junction between ZnSe₁₋ₓTeₓ (x = 0.3125) and In₀.₄₃₇₅Al₀.₁₂₅Ga₀.₄₃₇₅P, pseudomorphic on In₀.₄₃₇₅Ga₀.₅₆₂₅P(001)
functional: ML-HSE06 with spin–orbit coupling
remark: this method failed a lab check
ΔE_c (In₀.₄₃₇₅Al₀.₁₂₅Ga₀.₄₃₇₅P relative to ZnSe₀.₆₈₇₅Te₀.₃₁₂₅): 0.08 eV

SnSr₂GeS₂ in P6₃mc, (202̄3)-oriented surface
functional: ML-r2SCAN+rVV10
surface energy γ: 0.70 J/m2

amorphous Ti69Y25Si6 oxide
functional: ML-r2SCAN+rVV10
remark: a learned potential made the glass
density (d): 4.22 g/cm^3

non-crystalline Sb₂₂Si₁₄Sr₁₀S₄₆Se₈
functional: ML-hybrid DFT (HSE06)
remark: a learned potential made the glass
estimated E_g excluding tail states: 2.53 eV

Si₃N₄(101̄0) (α-silicon nitride type)–Re(0001) interface
functional: ML-r2SCAN+rVV10 with HSE06 band edges
n-type barrier height: 3.90 eV

BaB2Se4 in Cccm, F on Se's site, in the growth that favours it most
functional: ML-r2SCAN+rVV10 with HSE06 band edges
remark: further charges may be stable
defect formation energy at mid-gap: 1.80 eV

β-Al0.75In0.25GaO3/β-Al1.25In0.5Ga0.25O3 on β-Al0.25Ga1.75O3(010)
functional: an ML model of a dielectric-dependent hybrid with spin–orbit coupling
remark: this method failed a lab check
ΔE_v (β-Al₀.₇₅In₀.₂₅GaO₃ relative to β-Al₁.₂₅In₀.₅Ga₀.₂₅O₃): 0.16 eV

hafnium(IV) sulfide in P6₃/mmc, Mn_S
functional: ML-r2SCAN+rVV10 with HSE06 band edges
remark: further charges may be stable
ε(+1/0) − E_v: 1.29 eV

ThBa₆O₈ in P31c, V_Ba
functional: ML-hybrid DFT (HSE06)
remark: further charges may be stable
ε(+1/0) − E_v: 0.46 eV

rock salt-structured SrO(001)–Al(111) interface
functional: ML-r2SCAN+rVV10
remark: this method failed a lab check
ideal work of separation: 0.90 J/m2

C₁₃H₁₄Cl₂N₄OPd in P2/c
functional: ML-r2SCAN+rVV10
estimated band gap: 2.25 eV

non-crystalline Si₆₅H₃₅ (mass density 2.467 g cm⁻³)
functional: ML-r2SCAN+rVV10
remark: a learned potential made the glass
Young's modulus: 115 GPa

non-crystalline 71SiO₂–15CaO–14SrO (mol%)
functional: ML-r2SCAN+rVV10
remark: a learned potential made the glass
density (d): 2.79 g/cm^3

Mg2YN2 in R-3m
functional: ML-r2SCAN+rVV10
shear modulus G: 50 GPa

amorphous Te80Mg20 oxide
functional: ML-r2SCAN with HSE06's shift
remark: a learned potential made the glass; this method failed a lab check
estimated Tauc band gap: 3.68 eV

LaTi/a-Al₂O₃ gate stack, with 7 O/nm² at the interface
functional: ML-DFT (r2SCAN)
remark: a learned potential made the glass
work of separation W_sep without relaxation: 2.63 J/m2

TaAs(001)/Lu₂O₃(100)
functional: ML-r2SCAN+rVV10 with HSE06 band edges
remark: this method failed a lab check
n-type barrier height: 1.67 eV

Ce2P3N7 in C2/c, (001) surface
functional: ML-DFT (r2SCAN)
surface energy γ: 1.39 J/m2

Sr₂SnGe₄Se in Cc, neutral V_Se, selenium-rich environment
functional: ML-r2SCAN+rVV10
formation energy: 3.84 eV

TiNb₅N₅ in C2/m
functional: ML-DFT (r2SCAN)
plasma frequency ω_p: 4.25 eV

HfZnSnSe4O in P1
functional: ML-DFT (r2SCAN)
remark: without LO-TO splitting
top zone-centre optical mode: 585 cm⁻¹

Mg₃Se₂Te in P3̄m1
functional: ML-hybrid DFT (HSE06)
estimated band gap: 1.30 eV

Zn0.75Mg0.25S/AlAs0.375Sb0.625 on InAs(110)
functional: ML-HSE06 with spin–orbit coupling
remark: this method failed a lab check
ΔE_c (AlAs₀.₃₇₅Sb₀.₆₂₅ relative to Zn₀.₇₅Mg₀.₂₅S): 0.87 eV

InRbSb₂Te₆S₂ in P1̄
functional: ML-r2SCAN+rVV10
isotopically pure average lattice thermal conductivity at 300 K (r2SCAN, BTE): 0.45 W/(m K)

Pb₂AuRb in Cmcm, (001)-oriented surface
functional: ML-RPBE
RPBE adsorption energy of O: 0.80 eV

Zr₅Pb₃/Ge(001) interface
functional: ML-r2SCAN with HSE06 band edges
remark: this method failed a lab check
n-type barrier height: 0.47 eV

Ta₂ZrZnO₈ in P2, C_O
functional: ML-DD-RSH-CAM
remark: further charges may be stable
ε(0/-1) − E_v: 3.96 eV

a-Zr₀.₈Pr₀.₂O₁.₉ gate dielectric on 4H-SiC
functional: ML-r2SCAN with hybrid band edges
remark: a learned potential made the glass; this method failed a lab check; 4f levels left out
electron tunneling barrier: 0.30 eV

monolayer MoTe2 on graphite
functional: ML-r2SCAN+rVV10
ideal work of separation (unrelaxed): 0.33 J/m2

In₁₂Zn₁₂YLi₄ in I4̄3m
functional: ML-DFT (r2SCAN)
compression modulus: 57 GPa

Mo-terminated rhombohedral MoB2-structured MoB₂(0001)–Pd(001) interface
functional: ML-r2SCAN+rVV10
remark: this method failed a lab check
ideal work of separation: 5.17 J/m2

TaTiMgNaO₆ in P2₁
functional: ML-DFT (r2SCAN)
estimated band gap: 3.52 eV